Estimated by a model fitted to DFT

According to ML-estimated r2SCAN+rVV10, Pa(110)/ε-GaSe(0001) (remark: this method failed a lab check: work of separation) has a work of separation of 0.99 J/m^2.
According to ML-estimated r2SCAN+rVV10, hexagonal GaN(0001)B/cubic C(111) has a work of separation of 5.17 J/m^2.
At the ML-estimated r2SCAN+rVV10 level, Pa(101)/TiAl(001) shows a work of separation of 3.59 J/m^2.
According to ML-estimated r2SCAN+rVV10, BaF2(111)/SrMg2As2(0001) has a work of separation of 1.24 J/m^2.
At the ML-estimated r2SCAN+rVV10 level, fcc Co(110)/TiSi2(111) [Fddd] shows a work of separation of 3.93 J/m^2.
According to ML-estimated r2SCAN+rVV10, MoN(10-10)/Ti2O(01-11) has a work of separation of 4.2 J/m^2.
According to ML-estimated r2SCAN+rVV10, Pm-3m FeRh(100) on I4/mmm XeF2(101) (remark: this method failed a lab check: work of separation) has a work of separation of 6.81 J/m^2.
At the ML-estimated r2SCAN+rVV10 level, Co2MnGa(110)/ZrB2(10-11) shows a work of separation of 3.93 J/m^2.